Values estimated by a neural network

Formula, Space group, Case, Method, Remark, Result
YTiNi2InBi, Fdd2, -, ML-r²SCAN, -, modulus of rigidity 51 GPa
Re (0001) contact to 1L-WSi₂N₄, -, -, ML-r2SCAN+rVV10 with HSE06 band edges, this method failed a lab check, Schottky barrier Φn 0.9 eV
Li₅TlO₄, No. 137, "(104) facet, from the bulk band edges", ML-r²SCAN, -, VBM depth below vacuum 5.3 eV
CaCeSi₆C₁₄, No. 5, -, ML-r²SCAN, without LO-TO splitting, maximum zone-center phonon frequency (no LO-TO splitting) 1563 cm^-1
PdSi, No. 62, "neutral Pd vacancy, Pd-rich chemical potentials", ML-r²SCAN, -, defect formation enthalpy ΔHf 2.1 eV
BaBeTe2, P3m1, -, ML-HSE06, -, predicted band-gap energy 1.7 eV
ordered Sr₁.₂₅Ca₃.₇₅As₃F, No. 140, "(112) facet, from the bulk band edges", ML-r2SCAN+rVV10, -, VBM depth below vacuum 2.7 eV
Cu₅ScO₄, No. 60, -, ML-r²SCAN, -, bulk modulus B 109 GPa